Q: What does ML-DFT (r2SCAN) give for Ru3Pd3Sb2 in Cm?
A: The energy of the lowest non-ferromagnetic order relative to the ferromagnetic state is -2 meV per magnetic atom.

Q: What does ML-DFT (r2SCAN) give for MoTiP in Pnma?
A: The energy of the lowest non-ferromagnetic order relative to the ferromagnetic state is 1 meV per magnetic atom.

Task: estimate the ML-r2SCAN+D4 result for Mg3Co3Te2AsP2 in Amm2.
Answer: energy of the lowest non-ferromagnetic order relative to the ferromagnetic state -7 meV per magnetic atom

Task: estimate the ML-DFT (r2SCAN) result for N6 Ti4 V1 in P-6c2, #188.
Answer: energy of the lowest non-ferromagnetic order relative to the ferromagnetic state -17 meV per magnetic atom

Q: What does ML-r2SCAN+U give for H2 Li2 Ni2 O8 V2 Zn1 in C2/m, #12?
A: The energy of the lowest non-ferromagnetic order relative to the ferromagnetic state is -10 meV per magnetic atom.

Q: What does ML-DFT (r2SCAN) give for MgCuAu6 in P4/mmm?
A: The energy of the lowest non-ferromagnetic order relative to the ferromagnetic state is 0 meV per magnetic atom.

Q: What does ML-DFT (r2SCAN) give for Al3 Ni5 Rh4 in P3m1, #156?
A: The energy of the lowest non-ferromagnetic order relative to the ferromagnetic state is 5 meV per magnetic atom.

Q: What does ML-DFT (r2SCAN) give for B1 Mn3 Si5 in C2, #5?
A: The energy of the lowest non-ferromagnetic order relative to the ferromagnetic state is -3 meV per magnetic atom.

Task: estimate the ML-r2SCAN+U result for Ac1 Cu4 O12 Ta1 Ti2 in P-1, #2.
Answer: energy of the lowest non-ferromagnetic order relative to the ferromagnetic state -19 meV per magnetic atom

Q: What does ML-r2SCAN+U give for ordered Mg0.75Cd0.25VH4 in Cmm2, #35?
A: The energy of the lowest non-ferromagnetic order relative to the ferromagnetic state is -60 meV per magnetic atom.

Task: estimate the ML-DFT (r2SCAN) result for B6 Fe1 Ir8 Mn12 Ta2 in Fm-3m, #225.
Answer: energy of the lowest non-ferromagnetic order relative to the ferromagnetic state -103 meV per magnetic atom

Task: estimate the ML-DFT (r2SCAN) result for Ce1 Pd2 Si2 Y1 in I41md, #109.
Answer: energy of the lowest non-ferromagnetic order relative to the ferromagnetic state -2 meV per magnetic atom